Estimated by a model fitted to DFT

Formula & Theory & Remark & Ideal work of separation [J m⁻²] \\
\hline
Ni(100) deposited on β-W(100) & estimated r²SCAN+rVV10 & - & 5.74 \\
Pt(110) deposited on bcc W(100) & estimated r²SCAN+rVV10 & - & 6.28 \\
Fd-3m YIr2(110) on F-43m YPtSb(110) & estimated r²SCAN+rVV10 & this method failed a lab check: work of separation & 2.86 \\
SrHg(100) deposited on Pt(110) & estimated r²SCAN+rVV10 & - & 3.76 \\
TaAs₂(201̄) deposited on SrCl₂(110) & estimated r²SCAN+rVV10 & this method failed a lab check: work of separation & 0.46 \\
Cmcm BaPd(010) on Fm-3m SnF3(110) & estimated r²SCAN+rVV10 & this method failed a lab check: work of separation & 2.24 \\
Ru(101̄0) deposited on ZrNi₃(101̄1) & estimated r²SCAN+rVV10 & - & 5.13 \\
Zn(0001) deposited on RbTmO₂(101̄1) & estimated r²SCAN+rVV10 & this method failed a lab check: work of separation & 0.42 \\
K₃Sb(101̄0) deposited on Ac₂O₃(0001) & estimated r²SCAN+rVV10 & - & 0.35 \\
Rh₂P(111) deposited on ZrSiO₄(100) & estimated r²SCAN+rVV10 & this method failed a lab check: work of separation & 0.78 \\
I4/mmm TiAl3(112) on P63/mmc Lu(10-10) & estimated r²SCAN+rVV10 & - & 2.78 \\
Rh₂P(111) deposited on Hf₂S(101̄0) & estimated r²SCAN+rVV10 & - & 2.54 \\
SnO₂(100) deposited on TiO₂(101) [P4₂/mnm] & estimated r²SCAN+rVV10 & - & 2.11 \\
I4/m Ba2CaWO6(110) on F-43m GaAs(110) & estimated r²SCAN+rVV10 & - & 0.82 \\
Fm-3m GeTe(110) on F-43m LiZnN(110) & estimated r²SCAN+rVV10 & - & 0.95 \\
Fd-3m HfMo2(100) on I4/mmm SrO2(001) & estimated r²SCAN+rVV10 & this method failed a lab check: work of separation & 4.76 \\